Surrogate-model predictions

Q: What does surrogate HSE06 give for C on Hf's site next to interstitial Li in monoclinic HfO2 (P21/c)?
A: The pair binding energy (C_Hf′′′′ + Li_i′ -> (C_Hf–Li_i)′′′′′, positive means attraction) is 2.63 eV.

Q: What does surrogate HSE06 give for migration of the I_C–v_C pair in 3C-silicon carbide (F-43m) (+1 charge state)?
A: The migration barrier is 5.79 eV.